Surrogate-model predictions

Within surrogate r2SCAN+rVV10, CsCl-type VTc(111) on cubic silicon(111) (remark: this method failed a lab check: work of separation) is found to have a work of separation of 4.63 J/m2.
P-3m1 Ti2O(0001) on P6/mmm LaCu2(10-10) was studied in surrogate r2SCAN+rVV10, where its work of separation equals 3.48 J/m2.
cubic yttrium monoselenide (100) on rhombohedral Pd₂₀Te₇(011̄2) was studied in surrogate r2SCAN+rVV10, where its work of separation equals 2.2 J/m2.
Within surrogate r2SCAN+rVV10, β-Ta₂N(112̄1̄) on cubic LaRh₂(111) is found to have a work of separation of 2.99 J/m2.
P63/mmc Ti3SiC2(0001) on Pm-3m VIr3(111) was studied in surrogate r2SCAN+rVV10, where its work of separation equals 5.66 J/m2.
Within surrogate r2SCAN+rVV10, Fm-3m LaH2(111) on I-42d CuInSe2(101) (remark: this method failed a lab check: work of separation) is found to have a work of separation of 1.75 J/m2.
Within surrogate r2SCAN+rVV10, Pm-3n Nb3Pt(110) on I4/mmm SrGa4(103) is found to have a work of separation of 3.08 J/m2.
Within surrogate r2SCAN+rVV10, tetragonal cobalt distannide (110) on face-centered cubic palladium(100) is found to have a work of separation of 3.33 J/m2.
Ru(0001) on IrO2(110) (rutile structure) was studied in surrogate r2SCAN+rVV10 (remark: this method has passed no lab check, and failed one on pairs that react), where its work of separation equals 2.99 J/m2.
orthorhombic ruthenium diboride (100) on orthorhombic zinc monoantimonide (001) was studied in surrogate r2SCAN+rVV10 (remark: this method failed a lab check: work of separation), where its work of separation equals 1.64 J/m2.
boron nitride (0001) (layered boron nitride type) covered by hafnium(0001) was studied in surrogate r2SCAN+rVV10 (remark: this method failed its lab check), where its work of separation equals 0.43 J/m2.
orthorhombic vanadium monoboride (001) on cubic yttrium antimonide (100) was studied in surrogate r2SCAN+rVV10, where its work of separation equals 1.88 J/m2.
Within surrogate r2SCAN+rVV10, B1 terbium monotelluride (100) on orthorhombic LaRh(001) is found to have a work of separation of 1.22 J/m2.
trigonal tantalum hemicarbide (011̄1) on monoclinic arsenic triselenide (010) was studied in surrogate r2SCAN+rVV10 (remark: this method failed a lab check: work of separation), where its work of separation equals 1.99 J/m2.
Within surrogate r2SCAN+rVV10, CuAl2-type ditantalum boride (101) covered by rhenium(0001) (remark: this method has passed no lab check, and failed one on pairs that react) is found to have a work of separation of 5.08 J/m2.
Within surrogate r2SCAN+rVV10, B2 YbIn(111) on cubic zirconia(111) (remark: this method failed a lab check: work of separation) is found to have a work of separation of 1.11 J/m2.
Within surrogate r2SCAN+rVV10, orthorhombic ruthenium diboride (001) on cubic ScPt₃(111) is found to have a work of separation of 3.66 J/m2.
Within surrogate r2SCAN+rVV10, cubic MgAu(110) on B1 neodymium monotelluride (100) is found to have a work of separation of 1.02 J/m2.
Bi(0001) on NiSi2(111) (fluorite structure) was studied in surrogate r2SCAN+rVV10 (remark: this method has passed no lab check, and failed one on pairs that react), where its work of separation equals 0.64 J/m2.
Within surrogate r2SCAN+rVV10, cubic HfPdSn(110) on cubic lanthanum phosphide (100) is found to have a work of separation of 1.81 J/m2.
Within surrogate r2SCAN+rVV10, tetragonal cadmium tin arsenide (100) on cubic indium phosphide (110) is found to have a work of separation of 0.87 J/m2.
Within surrogate r2SCAN+rVV10, cubic thorium mononitride (100) on cubic TbHg(111) is found to have a work of separation of 2.01 J/m2.
P-6m2 WC(10-10) on Pm-3m BaNbO3(110) was studied in surrogate r2SCAN+rVV10, where its work of separation equals 2.63 J/m2.
Ru(0001) on V-ended V2AlC(0001) (211 MAX structure) was studied in surrogate r2SCAN+rVV10 (remark: this method has passed no lab check, and failed one on pairs that react), where its work of separation equals 6 J/m2.
Within surrogate r2SCAN+rVV10, tetragonal molybdenum disilicide (110) on tetragonal tin(110) is found to have a work of separation of 1.81 J/m2.
Within surrogate r2SCAN+rVV10, face-centered cubic platinum(100) on tetragonal SmSF(001) (remark: this method failed a lab check: work of separation) is found to have a work of separation of 2.14 J/m2.
Fm-3m Ni(110) on Pnma Ca2Sn(100) was studied in surrogate r2SCAN+rVV10 (remark: this method failed a lab check: work of separation), where its work of separation equals 2.25 J/m2.
Within surrogate r2SCAN+rVV10, tetragonal Pt₃Ge(112) on hexagonal magnesium(0001) is found to have a work of separation of 3.13 J/m2.
MgCu2-type NdPt₂(110) on monoclinic lanthanum disilicate (011) was studied in surrogate r2SCAN+rVV10 (remark: this method failed a lab check: work of separation), where its work of separation equals 1.65 J/m2.
Within surrogate r2SCAN+rVV10, tetragonal indium bismuthide (001) on cubic magnesium silicide (110) (remark: this method failed a lab check: work of separation) is found to have a work of separation of 0.63 J/m2.
Pm-3m Pd3Sn(100) on P6/mmm YCo5(10-10) was studied in surrogate r2SCAN+rVV10, where its work of separation equals 3.53 J/m2.
Within surrogate r2SCAN+rVV10, cubic LuMg(100) on cubic rubidium bromide (100) (remark: this method failed a lab check: work of separation) is found to have a work of separation of 0.32 J/m2.